# Machine-learning estimates for materials that may not exist (not calculations)

In4 Mg3 O9 in C2/m | an ML model of a calculation of effective masses (r2SCAN on HSE06's structure, without spin-orbit coupling) | mean hole effective mass mh* 3.8 m_0
C10H12O3 in P-1 | ML-r2SCAN+rVV10 | hole mass 8.4 m_0
B2 O9 S2 in C2 | ML-r2SCAN+rVV10 | hole mass 6.9 m_0
O6 Se2 Sr1 Zn1 in P2_1/c | ML-DFT-r2SCAN | hole mass 7.1 m_0
B1 O4 Sb1 in Cc | ML-r2SCAN+rVV10, averaged at 300 K | mean hole effective mass mh* 3.08 m_0
CsMn4AsTe3 in Amm2 | ML-r2SCAN+rVV10, without spin-orbit coupling, averaged at 300 K, over all directions | mean hole effective mass mh* 1.12 m_0
Ba3 O7 V2 in I4/mmm | ML-r2SCAN+U | hole mass 3.4 m_0
Mn1 O6 Tl2 Zn1 in Ibca | ML-r2SCAN+U, averaged at 300 K | mean hole effective mass mh* 3.3 m_0
Ag3 Dy1 O8 Si2 Sr2 in P2/m | ML-DFT-r2SCAN | hole mass 1.25 m_0
HgAl2Te4 in I-42m | ML-r2SCAN+rVV10 | hole mass 0.56 m_0
Tl2MoPdBr6Cl2 in C2/m | ML-r2SCAN+rVV10 | hole mass 1.36 m_0
WOF6 in Cm | ML-r2SCAN+U+rVV10 | hole mass 22.2 m_0
Li1 O8 Rb1 Re2 in C2/m | ML-DFT-r2SCAN | hole mass 6.9 m_0
Ga2SeTe4Cl7 in P21/c | ML-r2SCAN+rVV10 | hole mass 3.4 m_0
Br1 Cl3 Li4 in I2_12_12_1 | ML-r2SCAN+rVV10 | hole mass 2.97 m_0
C12H13BrO4 in P-1 | ML-r2SCAN+rVV10 | hole mass 8.2 m_0